Machine-learning estimates, not calculations

A Cu interstitial paired with a H atom at an interstitial site in α-quartz SiO2 was studied in ML-predicted HSE06 (remark: shallow levels aren't counted), where its E_C − ε(+2/0) equals 4.36 eV.
A vacancy on the W site beside Sn on the W site in bulk 2H-WS2 was studied in estimated HSE06 (remark: shallow levels aren't counted), where its 0/-1 thermodynamic level below the CBM equals 1.27 eV.
C on Si's site next to Mo on Si's site in hafnon, HfSiO4 was studied in ML-HSE06 (remark: shallow levels aren't counted), where its +2/+1 thermodynamic level below the CBM equals 4.14 eV.
Within ML-HSE06, iron replacing an aluminum atom next to a Mg_Al substitution in α-Al2O3 (remark: shallow levels aren't counted) is found to have a +2/+1 level below the conduction band minimum of 7.95 eV.
Ca at a site normally held by Ga and a single Ni interstitial side by side in wurtzite GaN in P63mc was studied in ML-HSE06 (remark: shallow levels aren't counted), where its ε(+1/0) measured down from the conduction band edge equals 1.72 eV.
The B_In-Nb_In pair in ZB InP was studied in ML-estimated HSE06 (remark: shallow levels aren't counted), where its E_C − ε(+2/+1) equals 0.62 eV.
Within ML-estimated HSE06, the Nb_Al-Nb_La pair in rhombohedral LaAlO3 in R-3c (remark: shallow levels aren't counted) is found to have a 0/-1 transition level relative to the CBM (downward) of 0.46 eV.
Si substituting for C paired with W on the Si site in 4H-SiC was studied in ML-predicted HSE06 (remark: shallow levels aren't counted), where its ε(+2/+1) measured down from the conduction band edge equals 1.88 eV.